Estimates from a network trained on simulations for real and hypothetical materials

We ran ML-DFT (r2SCAN) on Ti₄Co₃Ge₈ (titanium cobalt germanide) (Pmm2) and found that its lowest bulk plasmon energy is 18.9 eV.
We ran ML-DFT (r2SCAN) on intermetallic ScCu₂Au (I4/mmm) and found that its lowest bulk plasmon energy is 12.4 eV.
We ran ML-DFT (r2SCAN) on CsLa3Bi5Mo14Ir8 (R3m) and found that its lowest bulk plasmon energy is 13.9 eV.
When Ba₂In₅Ag₂Sb₅ (barium indium silver antimonide) (P-1) is calculated with ML-DFT (r2SCAN), the lowest bulk plasmon energy is 11.3 eV.
When PaOsSi (protactinium osmium silicide) (P4/nmm) is calculated with ML-DFT (r2SCAN), the lowest bulk plasmon energy is 17.6 eV.
We ran ML-r2SCAN+rVV10 on SrRh4Ge12 (Im-3) and found that its lowest bulk plasmon energy is 17.2 eV.
When LiIrIn2 (Pm) is calculated with ML-r2SCAN+rVV10, the lowest bulk plasmon energy is 13.0 eV.
When intermetallic PtAg₂Zn₃ (Pnn2) is calculated with ML-DFT (r2SCAN), the lowest bulk plasmon energy is 11.0 eV.
When intermetallic Ba₅Ga₅Sn (P-6m2) is calculated with ML-DFT (r2SCAN), the lowest bulk plasmon energy is 10.0 eV.
We ran ML-DFT (r2SCAN) on La2Mn2Ga3 (P42/nmc) and found that its lowest bulk plasmon energy is 13.2 eV.
We ran ML-DFT (r2SCAN) on intermetallic La₂Pd₅Cu₂In (P4/mbm) and found that its lowest bulk plasmon energy is 10.5 eV.
When Ga₂YN (gallium yttrium nitride) (Immm) is calculated with ML-DFT (r2SCAN), the lowest bulk plasmon energy is 14.5 eV.